At the ML-r²SCAN+rVV10 level, amorphous Nb97Te3 oxide (remark: a learned potential made the glass) shows a Young's modulus E of 64 GPa.

According to ML-r²SCAN+rVV10, glassy In₈₉Ga₁₁ (at.%) (remark: a learned potential made the glass) has a Young's modulus E of 38.8 GPa.

According to ML-r²SCAN+rVV10, Si₄₃As₄Sb₂₂Te₃₁ glass (at.%) (remark: a learned potential made the glass) has a Young's modulus E of 35.7 GPa.

According to ML-r²SCAN+rVV10, amorphous B55Si45 oxynitride with 50% N (remark: a learned potential made the glass) has a Young's modulus E of 102 GPa.

At the ML-r²SCAN+rVV10 level, (HfO₂)₀.₆₇(ZrO₂)₀.₂₆₆(Al₂O₃)₀.₀₆₄ glass (remark: a learned potential made the glass) shows a Young's modulus E of 148 GPa.

According to ML-DFT-r2SCAN, glassy Mg₅₃Al₃₅Ni₁₂ (at.%) (remark: a learned potential made the glass; the modulus is about 15% above a fully relaxed glass's) has a Young's modulus E of 63 GPa.

At the ML-r²SCAN+rVV10 level, Al₉As₁₉Te₁₇Se₅₅ glass (at.%) (remark: a learned potential made the glass) shows a Young's modulus E of 17.9 GPa.

At the ML-r²SCAN+rVV10 level, (B₂O₃)₀.₂₇₃(MgO)₀.₄₃₈(Al₂O₃)₀.₂₂₇(Na₂O)₀.₀₆₂ glass (remark: a learned potential made the glass) shows a Young's modulus E of 84 GPa.

At the ML-r²SCAN+rVV10 level, amorphous Si50Ge5Sb3Te42 (remark: a learned potential made the glass) shows a Young's modulus E of 35.0 GPa.

According to ML-DFT-r2SCAN, amorphous Fe74Ti13W13 (remark: a learned potential made the glass; the modulus is about 15% above a fully relaxed glass's) has a Young's modulus E of 144 GPa.

At the ML-DFT-r2SCAN level, glassy Fe₇₈P₁₂C₁₀ (at.%) (remark: a learned potential made the glass; the modulus is about 15% above a fully relaxed glass's) shows a Young's modulus E of 155 GPa.

According to ML-r²SCAN+rVV10, (Nb₂O₅)₀.₆₃(In₂O₃)₀.₃₇ glass (remark: a learned potential made the glass) has a Young's modulus E of 82 GPa.